Machine-learning estimates:

Compound & Space group & Functional & Result \\
\hline
Ta$_{4}$Br$_{3}$Cl$_{9}$O$_{4}$ & P4$_{2}$/mnm & ML-HSE & high-frequency dielectric constant 3.62 \\
Ba$_{2}$Sr$_{4}$TiS$_{8}$ & R$\bar{3}$ & ML-HSE & high-frequency dielectric constant 4.91 \\
NaBiOTe & P4/nmm & ML-r²SCAN & high-frequency dielectric constant ε$_{∞}$ (r2SCAN) 11.9 \\
Ba$_{2}$NbN$_{3}$ & C2/c & ML-r²SCAN & high-frequency dielectric constant 5.84 \\
Sr$_{2}$CrNbO$_{6}$ & I4/m & ML-r2SCAN+U and HSE06 & high-frequency dielectric constant 4.63 \\
Sr$_{4}$Zr$_{4}$O$_{11}$ & P1 & ML-HSE & high-frequency dielectric constant 5.13 \\
CrTiF₅ & C2/m & ML-HSE & high-frequency dielectric constant 2.28 \\
BaSrZr2F12 & I4/mcm & ML-HSE & high-frequency dielectric constant 2.27 \\
BaAl2PoO6 & C2/c & ML-r²SCAN & high-frequency dielectric constant 3.41 \\
Li$_{2}$HoYTe$_{4}$ & P2/m & ML-r²SCAN & high-frequency dielectric constant ε$_{∞}$ (r2SCAN) 7.48 \\
Li$_{3}$Ca$_{3}$AlP$_{4}$ & P6$_{3}$mc & ML-r²SCAN & high-frequency dielectric constant ε$_{∞}$ (r2SCAN) 6.90 \\
RaMn(AsO$_{4}$)$_{2}$ & C2/m & ML-HSE & high-frequency dielectric constant 3.61 \\
La4MnOS6 & P63mc & ML-r2SCAN and HSE06 & high-frequency dielectric constant 6.29 \\
Hg$_{2}$Mg$_{3}$Se$_{5}$ & C2 & ML-r²SCAN & high-frequency dielectric constant ε$_{∞}$ (r2SCAN) 6.03 \\
Ag$_{4}$ZrSe$_{4}$ & I$\bar{4}$2m & ML-HSE & high-frequency dielectric constant 6.35 \\
InF$_{3}$ & Pnnm & ML-r2SCAN and r2SCAN+rVV10 & high-frequency dielectric constant 2.19 \\
NaYSe2 & R-3m & ML-r2SCAN and r2SCAN+rVV10 & high-frequency dielectric constant 5.41 \\
BaSrBBiS$_{6}$ & R3 & ML-HSE & high-frequency dielectric constant 5.76 \\
NaAgF$_{3}$ & Pnma & ML-HSE & high-frequency dielectric constant 2.84 \\
Sr$_{2}$PdO$_{2}$Br & R$\bar{3}$m & ML-r2SCAN and r2SCAN+rVV10 & high-frequency dielectric constant 4.45 \\
YSiSe$_{3}$ & R$\bar{3}$ & ML-HSE & high-frequency dielectric constant 5.97 \\
NaLiGeTe$_{2}$S & Cmc2$_{1}$ & ML-r2SCAN and r2SCAN+rVV10 & high-frequency dielectric constant 6.30 \\
Ga$_{2}$SiTe & P4$_{2}$/mnm & ML-r2SCAN and r2SCAN+rVV10 & high-frequency dielectric constant 12.8 \\
Ba$_{2}$AuTbO$_{4}$ & P4/mmm & ML-r²SCAN & high-frequency dielectric constant ε$_{∞}$ (r2SCAN) 4.41 \\
SrTlF$_{5}$ & C2/c & ML-r²SCAN & high-frequency dielectric constant ε$_{∞}$ (r2SCAN) 2.48 \\
KLuYSbO6 & C2 & ML-r2SCAN and HSE06 & high-frequency dielectric constant 3.11 \\
NaInO$_{2}$ & P6$_{3}$/mmc & ML-r²SCAN & high-frequency dielectric constant 3.53 \\
Bi$_{2}$MnO$_{4}$ & Cmce & ML-HSE & high-frequency dielectric constant 5.56 \\
SrBiCdFeO6 & R3 & ML-HSE & high-frequency dielectric constant 5.29 \\
PbMg$_{15}$Se$_{8}$S$_{8}$ & Fmm2 & ML-r²SCAN & high-frequency dielectric constant ε$_{∞}$ (r2SCAN) 4.51 \\
BeSeO$_{4}$ & Cmcm & ML-HSE & high-frequency dielectric constant 2.80 \\
La$_{2}$Hf$_{3}$N$_{6}$ & C2/m & ML-r²SCAN & high-frequency dielectric constant 8.9 \\